* Mg2Zn2Al7 (C2/m): ML-DFT-r2SCAN states at the Fermi level 0.340 per eV per atom
* Mn4AsP3 (Pmm2): ML-DFT-r2SCAN states at the Fermi level 0.418 per eV per atom
* La4Rh2Se3 (C2/m): ML-DFT-r2SCAN states at the Fermi level 0.401 per eV per atom
* Sc3Pd2Zn3 (Cmcm): ML-DFT-r2SCAN states at the Fermi level 0.649 per eV per atom
* Y10RhAl3 (P63/mmc): ML-DFT-r2SCAN states at the Fermi level 0.81 per eV per atom
* Hf3ZrZn3W (Fm-3m): ML-DFT-r2SCAN states at the Fermi level 0.591 per eV per atom
* Pu9Zr5TiGa3 (P3m1): ML-DFT-r2SCAN states at the Fermi level 1.15 per eV per atom
* NbHg9Bi2 (Cmmm): ML-DFT-r2SCAN states at the Fermi level 0.445 per eV per atom
* Sc8Rh2IrPt (P2/m): ML-DFT-r2SCAN states at the Fermi level 0.79 per eV per atom
* Y2MgRhGa4 (Amm2): ML-DFT-r2SCAN states at the Fermi level 0.369 per eV per atom
* Li4La5Tl2Rh4 (P3m1): ML-DFT-r2SCAN states at the Fermi level 0.543 per eV per atom
* Nd7Co4Ru3Pt2 (P63mc): ML-DFT-r2SCAN states at the Fermi level 0.572 per eV per atom
* AgMgPd4In2 (R-3m): ML-DFT-r2SCAN states at the Fermi level 0.377 per eV per atom
* LiRuSn4 (I4/mcm): ML-DFT-r2SCAN states at the Fermi level 0.362 per eV per atom
* ScIr4Au8 (I4/mmm): ML-DFT-r2SCAN states at the Fermi level 0.603 per eV per atom
* SrRh2Sb2 (P4/nmm): ML-DFT-r2SCAN states at the Fermi level 0.547 per eV per atom
* K2MnAs2 (C2): ML-DFT-r2SCAN states at the Fermi level 0.256 per eV per atom
* Ca8Ag2In (C2/m): ML-DFT-r2SCAN states at the Fermi level 0.653 per eV per atom
* Ba4Co2Ag8Pd3 (P1): ML-DFT-r2SCAN states at the Fermi level 0.366 per eV per atom
* La3Rh2Pt2Ge4 (Immm): ML-DFT-r2SCAN states at the Fermi level 0.569 per eV per atom
* Ga2Al5 (C2/c): ML-DFT-r2SCAN states at the Fermi level 0.384 per eV per atom
* Ca2Pd2Zn15 (R-3m): ML-DFT-r2SCAN states at the Fermi level 0.324 per eV per atom
* LaRhB (Pnma): ML-DFT-r2SCAN states at the Fermi level 0.576 per eV per atom
* Mg3AuSn (Pmma): ML-DFT-r2SCAN states at the Fermi level 0.313 per eV per atom